This document contains no calculations or measurements, only machine-learned estimates of what each named method would give. Some random noise has been added.

The ML-r²SCAN number for the interfacial segregation energy of Mn at an interstitial site at the interface between Mo3Si (A15) and Si(111) (remark: an idealized interface) is -1.7 eV.
The ML-HSE06 data give the E$_{b}$ (neutral defects, positive means attraction) for Ta on Si's site next to interstitial W in diamond cubic Si (Fd-3m) as 1.7 eV.
Going by ML-HSE06, the E$_b$ (positive means attraction) for neutral defects for a complex of tungsten in an interstitial position and bromine on a lattice site in α-germanium should be 2.14 eV.
If ML-HSE06 is used for an Al substitutional on Hf paired with a S substitutional on O in ordered Hf0.5Zr0.5O2 (Pc, no. 7, alloy in an ordered configuration), the resulting binding energy (positive if they attract) (between neutral defects) is 1.29 eV.
In this work, the segregation energy (best interface site versus semiconductor bulk, negative values favour pile-up) for an interface between Zn (hcp) and Ge(001) containing interstitial Pd (remark: an idealized interface) at the ML-r²SCAN level is -2.3 eV.
Q: What is the ML-r2SCAN+rVV10 relaxed work of separation (cost per unit area of detaching the film, with the impurity on the more favourable face) for the Au(001)/NaCl(001) junction incorporating Cl at 2/3 monolayer coverage (remark: this method failed a lab check: a work of adhesion's change between two substrates)? A: 0.34 J/m^2.
The ML-HSE06 data give the binding energy of the complex (energy cost of separating the pair) for neutral pair from neutral constituents for a vacancy of O next to B on Cu's site in cuprite (Cu2O) as 0.7 eV.
Method: ML-HSE06; property: total binding energy; structure: the vacancy-dopant cluster Al3SV in diamond cubic Si (Fd-3m) (remark: all defects neutral); value: 6.2 eV.
For the E_bind for neutral pair from neutral constituents (positive = bound) for the Ca_Ge–Li_i complex in zincblende Si0.5Ge0.5 (ordered alloy), the ML-HSE06 value is 1.7 eV.
We consider an interstitial Fe atom at the interface of Ge(111) with an overlayer of Gd5Si3 (relaxed from COD 1533596) (remark: an idealized interface), for which the ML-r²SCAN segregation energy is about -3.4 eV.
ML-HSE06 | Ge-site Ni paired with Pd in an interstitial position (Ni_{Ge}–Pd_{i}) in zincblende Si0.5Ge0.5 (ordered arrangement of the alloy atoms) | binding energy (> 0 is attractive) for neutral pair from neutral constituents | about 1.68 eV
In the case of Ca on W's site next to interstitial Fe in 2H-WS2 (P63/mmc), the Eb for neutral defects (energy cost of separating the pair) from ML-HSE06 is about 1.7 eV.
When interstitial F adjacent to a substitutional Ti atom in diamond cubic Si is treated with ML-HSE06, the binding energy (positive if they attract) (between neutral defects) is 1.3 eV.
According to ML-r²SCAN, the relaxed separation work for TiN(001) in contact with RuSi(110) across an interface containing Mg at a dose of 1.3e15 cm^-2 (remark: not checked against measurements) equals 1.03 J/m^2.
According to ML-HSE06, the binding energy (positive if they attract) (between neutral defects) for a Mo–Cu defect pair (Mo<sub>Sr</sub>–Cu<sub>i</sub>) in tetragonal SrTiO<sub>3</sub> equals 2.0 eV.
Going by ML-HSE06, the binding energy (positive if they attract) (between neutral defects) for an arsenic dopant on a beryllium site paired with a beryllium vacancy defect in wurtzite BeO should be 7.9 eV.
This section concerns the NiAl(110)/HfN(001) interface after the addition of S at an areal density of 3.3 nm^-2 (remark: this method has passed no lab check, and failed one on pairs that react), whose work of separation (relaxed, with the impurity staying on whichever surface gives the lower energy) in ML-r2SCAN+rVV10 is 1.8 J/m^2.
The ML-r²SCAN value of the relaxed work of adhesion for Ba(110) on MgO(001) with an amount of F equivalent to 1.67 ML trapped beneath the film (remark: not checked against measurements) is 0.4 J/m^2.
